Estimates, from a fitted model

# ML-estimated formation enthalpy [eV/atom]; ML-estimated thermal conductivity λ [W/(m K)]
indium phosphide In4P5 = -0.32, 11.2
VSiO4 = -2.78, 6.0
lithium nickel oxide LiNiO = -1.38, 21.6
intermetallic Dy2Mg = -0.08, 9.3
HoTeS4 [I41/amd] = -0.98, 1.73
lithium magnesium fluoride Li2MgF4 = -3.52, 5.7
cesium aluminum cobalt fluoride Cs2Al2Co3F17 = -2.91, 1.73
RbY2 = 0.08, 4.92
barium magnesium cadmium selenide Ba3Mg2Cd2Se7 = -1.64, 0.79
cesium barium titanium bromide Cs7Ba6Ti2Br27 = -2.12, 0.409
intermetallic V2Nb = -0.09, 14.2
Ni(AsF6)2 [P-1] = -2.23, 2.52
gallium copper iodide GaCu2I7 = -0.43, 0.98
GeH2O3 = -1.49, 5.3
BrN [I4/mmm] = 0.23, 2.08
SbSe = -0.23, 1.03
intermetallic YAl3Pt = -0.89, 20.6
Te0.01P0.99 [Cmce] = -0.03, 20.7
intermetallic GdCo3 = -0.20, 12.2
lutetium bromide LuBr3 [R-3] = -2.12, 1.55
Er2Au = -0.69, 9.1
Rb3AlH6 = -0.31, 1.57
Tb2CrO6 = -3.00, 3.23
ZrIn4 = -0.30, 33.7